Values estimated by a neural network for known or invented materials (not calculations)

With ML-r²SCAN, we obtain for Mg3Cu3Sn4BiAs (Cmm2) an ε″ (interband, 1 eV) of 33.3. Calculations on orthorhombic O2NiSn3 (Fmmm) with ML-r²SCAN yield an ε″ (interband, 1 eV) of 19.3. With ML-r²SCAN, we obtain for trigonal Ba3HgGe2O3 (P-3m1) an ε″ (interband, 1 eV) of 4.59. Calculations on cubic CuIrAuGa (F-43m) with ML-r²SCAN yield an ε″ (interband, 1 eV) of 22.6. With ML-r²SCAN, we obtain for monoclinic Cu5Hf (C2/m) an ε″ (interband, 1 eV) of 35.0. With ML-r²SCAN, we obtain for hexagonal Hf3Pd3C5 (P6_3/mmc) an ε″ (interband, 1 eV) of 25.9. With ML-r2SCAN+rVV10, we obtain for monoclinic SrCaSc2Se4 (P2/m) an ε″ (interband, 1 eV) of 4.47. With ML-r²SCAN, we obtain for tetragonal Ca2Zn4GaGe3 (P-4m2) an ε″ (interband, 1 eV) of 14.6. With ML-r²SCAN, we obtain for tetragonal Ca2Np4AgGa3 (P-4m2) an ε″ (interband, 1 eV) of 35.6. Calculations on monoclinic Cu4Bi2SbSe (P2/m) with ML-r2SCAN+rVV10 yield an ε″ (interband, 1 eV) of 33.6. With ML-r²SCAN, we obtain for orthorhombic Ho3CrB7 (Cmcm) an ε″ (interband, 1 eV) of 20.0. Calculations on hexagonal Mg3Rh2AuIn3 (P-62m) with ML-r²SCAN yield an ε″ (interband, 1 eV) of 36.8.